Neural-network predictions for materials that may not exist (not simulated directly):

We ran ML-DFT (r2SCAN) on orthorhombic ErRu3Si2 (#74) and found that its compression modulus is 198 GPa.

When Hf12GeTe2O32 (C2) is calculated with ML-DFT (r2SCAN), the high-frequency dielectric constant ε_∞ (r2SCAN) is 4.33.

When trigonal InGaWO6 (#163) is calculated with ML-DFT (r2SCAN), the ΔH_f is -2.08 eV per atom.

When MgZnBeO3 (Cmc21) is calculated with ML-r2SCAN0 (remark: without LO-TO splitting), the top zone-centre optical mode is 796 cm⁻¹.

We ran ML-hybrid DFT (HSE06) on rhombohedral LaPaC2 (#166) and found that its predicted band gap is 0.00 eV.

When F on S's site in PuNp2Tl2Te3S6 (P-4m2) (in the growth that favours it most) is calculated with ML-r2SCAN with HSE06 band edges (remark: further charges may be stable), the formation energy ΔE_f with the Fermi level at the center of the bandgap is 0.72 eV.

We ran ML-DFT (r2SCAN) on a-(La2O3)0.449(TiO2)0.435(SiO2)0.116 (remark: a learned potential made the glass) and found that its ΔE_f is -3.41 eV per atom.

When orthorhombic Li3AlO2 (#65) is calculated with ML-DFT (r2SCAN), the predicted band gap is 0.00 eV.

We ran ML-DFT (r2SCAN) on triclinic Ag2MgSiTe4 (#1) and found that its directionally averaged lattice thermal conductivity κ_l at 300 K for a monoisotopic composition (Peierls–Boltzmann equation, r2SCAN) is 0.84 W m-1 K-1.

When Sm2AuO2 (I4/mmm) is calculated with ML-DFT (r2SCAN), the ω_p is 3.84 eV.

When Ni3Ge(110) [Pm-3m] on top of Ge2Sb2Te5(0001) [P-3m1] is calculated with ML-r2SCAN+rVV10 (remark: this method failed a lab check), the separation work is 2.36 J m-2.

We ran ML-r2SCAN+rVV10 on the Sc2Si2O7(111)/Ni(111) interface (remark: this method failed a lab check) and found that its ideal work of separation (W_sep) is 1.10 J m-2.